Surrogate-model predictions for materials that may not exist (not calculations).

ML-HSE06 gives Sr9Bi2Te6 in Cmc2_1, #36 an estimated E_gap of 1.41 eV.
ML-HSE06 gives Mg6Fe6H6Pt17 in P-43m, #215 an estimated E_gap of 0.00 eV.
ML-HSE06 gives Rb3BeCl5 in I4/mcm, #140 an estimated E_gap of 6.58 eV.
ML-HSE06 predicts that TiInO2 in P6_3/mmc, #194 has an estimated E_gap of 0.00 eV.
ML-HSE06 gives Ni23Ge4Bi3O38 in C2/c an estimated E_gap of 0.53 eV.
ML-HSE06 predicts that Y3InS6 in Cmc2_1, #36 has an estimated E_gap of 2.99 eV.
ML-HSE06 gives MgGe2S4 in I4/m, #87 an estimated E_gap of 1.47 eV.
ML-HSE06 gives NaSeH in P4/nmm, #129 an estimated E_gap of 3.36 eV.